formula & space group & functional & VB spin splitting [meV] \\
\hline
Sr2TlFrCl6 & R3 & ML-r2SCAN+SOC & 4.49 \\
Sn7GaNa & Pbam & ML-r2SCAN+SOC & 0.00 \\
Cd3Hg2Br5Cl5 & R3m & ML-r2SCAN+SOC & 0.48 \\
RaK6Br8 & Fm-3m & ML-r2SCAN+SOC & 0.00 \\
Rb2SiOSe2 & C2/m & ML-r2SCAN+SOC & 0.00 \\
BiCs3P2O8 & C2/m & ML-r2SCAN+SOC & 0.00 \\
MgCa3Ba7I22 & I-4m2 & ML-r2SCAN+SOC & 0.00 \\
SrOHCl & Pnma & ML-r2SCAN+SOC & 0.00 \\
Sr4Si7IrPtO22 & I-42d & ML-r2SCAN+SOC & 0.57 \\
P2LiSe2 & C2221 & ML-r2SCAN+SOC & 10.42 \\
PdKIO6 & P312 & ML-r2SCAN+SOC & 87.50 \\
Sr3AsSb & C2/c & ML-r2SCAN+SOC & 0.00 \\
Ag3SBr & R3 & ML-r2SCAN+SOC & 20.16 \\
BiSmO3 & R-3 & ML-r2SCAN+SOC & 0.00 \\
Li5GeAs3 & P21/c & ML-r2SCAN+SOC & 0.00 \\
La3AsS6 & Cmc21 & ML-r2SCAN+SOC & 0.54 \\
KCa(NH2)3 & P21/c & ML-r2SCAN+SOC & 0.00 \\
Sr2K2Si2O7 & P-3m1 & ML-r2SCAN+SOC & 0.00 \\
Ga10MgO16 & R3m & ML-r2SCAN+SOC & 0.04 \\
BiLaO3 & P63cm & ML-r2SCAN+SOC & 0.23 \\
Ra3Br5Cl & C2/c & ML-r2SCAN+SOC & 0.00 \\
Ba3Rb2AtO6 & C2/m & ML-r2SCAN+SOC & 0.00 \\
Ag2MgS4 & Imm2 & ML-r2SCAN+SOC & 0.18 \\
ZnRbAgF4 & I4mm & ML-r2SCAN+SOC & 1.70 \\
Sc2Ca3As4 & C2/c & ML-r2SCAN+SOC & 0.00 \\
Cu3Li4Na2C6O18 & R-3 & ML-r2SCAN+SOC & 0.00 \\
Be2Ca3B2H8O14 & P4mm & ML-r2SCAN+SOC & 0.00 \\
NaBaHfF7 & Pnma & ML-r2SCAN+SOC & 0.00 \\
NaSb4O6I & P6/mmm & ML-r2SCAN+SOC & 0.00 \\
C13H19F2NO5 & P-1 & ML-r2SCAN+SOC & 0.00 \\
Ca2Ba2P2Se & I4/mmm & ML-r2SCAN+SOC & 0.00 \\
At2Pb12IBr21 & P4/ncc & ML-r2SCAN+SOC & 0.00 \\